Surrogate-model predictions

surrogate HSE06 hybrid DFT gives Ge on Si's site next to interstitial Mn in 4H-SiC (P63mc) (remark: shallow levels aren't counted) a (−/0) thermodynamic transition level above the valence band edge of 3.14 eV.